Surrogate-model predictions

* Pm-3m SmRh(110) on P-6m2 LiPd(10-10): ML-estimated r²SCAN+rVV10 ideal work of separation 3.02 J/m2
* C2/m TiO(001) on Cmcm CaAg(010): ML-estimated r²SCAN+rVV10 ideal work of separation 1.72 J/m2
* bismite-structured Bi2O3 (−101)/Rh (001) interface: ML-estimated r²SCAN+rVV10 (remark: this method failed a lab check: a work of adhesion's change between two substrates) ideal work of separation 1.48 J/m2
* TbMg (100) [Pm-3m]/CaMg2N2 (10-11) [P-3m1]: ML-estimated r²SCAN+rVV10 (remark: this method failed a lab check: work of separation) ideal work of separation 1.56 J/m2
* GeO2 (100) (rutile type)/Ga (010) interface: ML-estimated r²SCAN+rVV10 (remark: this method failed a lab check: a work of adhesion's change between two substrates) ideal work of separation 1.06 J/m2
* LiGa (100) [Fd-3m]/TiB (001) [Pnma]: ML-estimated r²SCAN+rVV10 ideal work of separation 3.07 J/m2
* In (001) [I4/mmm]/ScSe (100) [Fm-3m]: ML-estimated r²SCAN+rVV10 ideal work of separation 0.9 J/m2
* Pd4S (100) [P-42_1c]/AuSn4 (001) [Ccce]: ML-estimated r²SCAN+rVV10 ideal work of separation 2.63 J/m2